Machine-learning estimates, not calculations

When Pm-3m AuZn(110) on I41/amd GdVO4(100) is calculated with estimated r2SCAN+rVV10 (remark: this method failed a lab check: work of separation), the interface separation energy is 0.67 J/m^2.

When a P-3m1 platinum ditelluride (0001)/P63/mmc PtSn(10-10) stack is calculated with estimated r2SCAN+rVV10, the interface separation energy is 0.7 J/m^2.

We ran estimated r2SCAN+rVV10 on a Cmmm BiTi8O7(010)/Pm-3m ZrIr3(100) stack and found that its interface separation energy is 3.78 J/m^2.

We ran estimated r2SCAN+rVV10 on a P6/mmm yttrium disilicide (10-11)/Fm-3m platinum(111) stack and found that its interface separation energy is 3.77 J/m^2.

We ran estimated r2SCAN+rVV10 on a C2/m CuAl(10-1)/Pnma ZrPtGe(101) stack and found that its interface separation energy is 3.2 J/m^2.

When P-31m Ta2N(10-10) on P63/mmc Ti2AlC(0001) is calculated with estimated r2SCAN+rVV10, the interface separation energy is 4.2 J/m^2.

We ran estimated r2SCAN+rVV10 on a P63/mmc scandium monotelluride (10-10)/P-6m2 niobium nitride (10-11) stack and found that its interface separation energy is 1.67 J/m^2.

When a Fd-3m NdMg2(110)/Pm-3m Na3OCl(110) stack is calculated with estimated r2SCAN+rVV10 (remark: this method failed a lab check: work of separation), the interface separation energy is 1.3 J/m^2.

When AgMg(110) on top of nickel germanide (210) is calculated with estimated r2SCAN+rVV10 (remark: this method has passed no lab check, and failed one on pairs that react), the work of interfacial separation per unit area is 2.09 J/m^2.

We ran estimated r2SCAN+rVV10 on an Imm2 copper germanium telluride (121)/Pm-3m nickel monoaluminide (111) stack and found that its interface separation energy is 2.18 J/m^2.

When Al3Sc(111) on C-ended Ti3AlC(001) (antiperovskite structure) is calculated with estimated r2SCAN+rVV10 (remark: this method has passed no lab check, and failed one on pairs that react), the work of interfacial separation per unit area is 2.69 J/m^2.

We ran estimated r2SCAN+rVV10 on a P6/mmm YCo5(0001)/P41212 silica(101) stack (remark: this method failed a lab check: work of separation) and found that its interface separation energy is 2.74 J/m^2.

We ran estimated r2SCAN+rVV10 on a Pm-3m Pd3Sn(111)/P-3m1 Hf2N2S(0001) stack (remark: this method failed a lab check: work of separation) and found that its interface separation energy is 1.43 J/m^2.

When a Cmcm tin selenide (010)/Fm-3m sodium chloride (100) stack is calculated with estimated r2SCAN+rVV10, the interface separation energy is 0.26 J/m^2.

When I4/mmm In(101) on R-3m BaNiF6(11-20) is calculated with estimated r2SCAN+rVV10 (remark: this method failed a lab check: work of separation), the interface separation energy is 1.89 J/m^2.

When a Fm-3m cobalt(111)/Fd-3m Pd13Te3(111) stack is calculated with estimated r2SCAN+rVV10, the interface separation energy is 2.91 J/m^2.

When an I41/amd tin(100)/P42/mnm ruthenium dioxide (101) stack is calculated with estimated r2SCAN+rVV10, the interface separation energy is 1.3 J/m^2.

When 4H SiC(10-10) on R-3m RbTmO2(0001) is calculated with estimated r2SCAN+rVV10, the interface separation energy is 0.49 J/m^2.

We ran estimated r2SCAN+rVV10 on a P63/mmc rhenium(10-11)/Fm-3m potassium telluride (111) stack (remark: this method failed a lab check: work of separation) and found that its interface separation energy is 0.85 J/m^2.

When an I-43d Cu15Si4(110)/Pm-3m TbZn(110) stack is calculated with estimated r2SCAN+rVV10, the interface separation energy is 2.75 J/m^2.

When a P21/c molybdenum dioxide (10-1)/P42/mnm zinc fluoride (110) stack is calculated with estimated r2SCAN+rVV10 (remark: this method failed a lab check: work of separation), the interface separation energy is 1.21 J/m^2.

We ran estimated r2SCAN+rVV10 on a Pm-3m ruthenium aluminide (110)/C2/m Ni3Sn4(100) stack and found that its interface separation energy is 3.21 J/m^2.

When an I4/mcm ditantalum silicide (112)/Fm-3m Co2MnSi(111) stack is calculated with estimated r2SCAN+rVV10, the interface separation energy is 4.57 J/m^2.

When a P4/mmm MnPd(001)/Pm-3m YPd3(100) stack is calculated with estimated r2SCAN+rVV10, the interface separation energy is 4.35 J/m^2.

We ran estimated r2SCAN+rVV10 on Ta(110) on MoB2(10−14) (rhombohedral MoB2 structure) (remark: this method has passed no lab check, and failed one on pairs that react) and found that its work of interfacial separation per unit area is 5.45 J/m^2.

When Pnma Ir2Si(100) on Fm-3m Rb2Te(110) is calculated with estimated r2SCAN+rVV10 (remark: this method failed a lab check: work of separation), the interface separation energy is 0.99 J/m^2.

We ran estimated r2SCAN+rVV10 on Pb(001) on NbO(110) (niobium monoxide structure) (remark: this method has passed no lab check, and failed one on pairs that react) and found that its work of interfacial separation per unit area is 1.79 J/m^2.

When a Fm-3m silver(100)/P-6m2 zirconium monotelluride (10-10) stack is calculated with estimated r2SCAN+rVV10, the interface separation energy is 1 J/m^2.

When P-3m1 Sm2O2S(01-11) on Fm-3m MnSe(100) is calculated with estimated r2SCAN+rVV10, the interface separation energy is 1 J/m^2.

We ran estimated r2SCAN+rVV10 on an I222 Ag2BaSnSe4(010)/P-6m2 indium monoselenide (0001) stack and found that its interface separation energy is 0.22 J/m^2.

When an I4/mmm molybdenum disilicide (110)/Cmcm nickel monoboride (111) stack is calculated with estimated r2SCAN+rVV10, the interface separation energy is 3.17 J/m^2.

We ran estimated r2SCAN+rVV10 on a P4/nmm barium hydride bromide (001)/P-3m1 BaMg2P2(0001) stack and found that its interface separation energy is 0.26 J/m^2.